Estimates for ideal, clean interfaces

[estimated r²SCAN+rVV10] I-42d CdSiAs2 (110)/Fm-3m NaBr (100) stack: work of separation W_sep = 0.24 J m-2
[estimated r²SCAN+rVV10] Au (001)–GaN (11−20) (wurtzite structure) interface (remark: this method failed its lab check): work of separation W_sep = 1.46 J m-2
[estimated r²SCAN+rVV10] Fd-3m Bi2Ir2O7(111) on P-3m1 SrMg2As2(0001) (remark: this method failed a lab check: work of separation): work of separation W_sep = 1.84 J m-2
[estimated r²SCAN+rVV10] P6_3/mmc Cd (10-11)/I-42d CuAlTe2 (110) stack (remark: this method failed a lab check: work of separation): work of separation W_sep = 0.89 J m-2
[estimated r²SCAN+rVV10] Cr (110)–HfGeO4 (112) (scheelite structure) interface (remark: this method failed a lab check: a work of adhesion's change between two substrates): work of separation W_sep = 2.78 J m-2
[estimated r²SCAN+rVV10] I4/mcm Hf2Si (211)/Fm-3m Co (110) stack: work of separation W_sep = 3.91 J m-2
[estimated r²SCAN+rVV10] Pm-3m SrHg (100)/I4/mmm VNi3 (001) stack: work of separation W_sep = 2.42 J m-2
[estimated r²SCAN+rVV10] Fm-3m Co (100)/P-3m1 HfTe2 (0001) stack: work of separation W_sep = 1 J m-2
[estimated r²SCAN+rVV10] Sr (111)–Li2CO3 (001) (zabuyelite structure) interface (remark: this method failed a lab check: a work of adhesion's change between two substrates): work of separation W_sep = 0.52 J m-2
[estimated r²SCAN+rVV10] Fm-3m PrH2(110) on P212121 BaGeO3(001) (remark: this method failed a lab check: work of separation): work of separation W_sep = 0.94 J m-2
[estimated r²SCAN+rVV10] P6_3/mmc PtSb (10-10)/R-3m RbLaS2 (10-11) stack (remark: this method failed a lab check: work of separation): work of separation W_sep = 0.38 J m-2
[estimated r²SCAN+rVV10] P6_3/mcm Hf5Si3 (10-10)/Pm-3m Ca3SnO (110) stack (remark: this method failed a lab check: work of separation): work of separation W_sep = 1.25 J m-2
[estimated r²SCAN+rVV10] Pt (111)–Zr-terminated SrZrO3 (010) (orthorhombic perovskite structure) interface (remark: this method failed a lab check: a work of adhesion's change between two substrates): work of separation W_sep = 1.47 J m-2
[estimated r²SCAN+rVV10] Pnma PtSi(101) on I4/mmm XeF2(101) (remark: this method failed a lab check: work of separation): work of separation W_sep = 1.46 J m-2
[estimated r²SCAN+rVV10] Pm-3m PrB6 (111)/P3_121 AlPO4 (0001) stack (remark: this method failed a lab check: work of separation): work of separation W_sep = 1.18 J m-2
[estimated r²SCAN+rVV10] P2_13 CoSi (111)/Fd-3m ZrW2 (111) stack: work of separation W_sep = 4.97 J m-2
[estimated r²SCAN+rVV10] Fm-3m Co2MnGa (110)/Im-3m Nb (100) stack: work of separation W_sep = 4.2 J m-2
[estimated r²SCAN+rVV10] P6/mmm LaGa2 (0001)/P6/mmm YB2 (11-20) stack: work of separation W_sep = 2.59 J m-2
[estimated r²SCAN+rVV10] R-3c NdAlO3 (10-11)/F-43m BN (111)A stack: work of separation W_sep = 2.6 J m-2
[estimated r²SCAN+rVV10] Im-3m Ta(110) on C2/m TiO(20-1): work of separation W_sep = 3.09 J m-2
[estimated r²SCAN+rVV10] I4_1md NbAs (001)/P4/mbm YB4 (001) stack: work of separation W_sep = 3.96 J m-2
[estimated r²SCAN+rVV10] Ca (001)–InTaO4 (−111) (wolframite structure) interface (remark: this method failed a lab check: a work of adhesion's change between two substrates): work of separation W_sep = 2.65 J m-2
[estimated r²SCAN+rVV10] Pa-3 PtAs2 (100)/P4_2/mnm GeO2 (110) stack: work of separation W_sep = 1.1 J m-2
[estimated r²SCAN+rVV10] Pnma HfSi (110)/Fm-3m Pt (110) stack: work of separation W_sep = 5.18 J m-2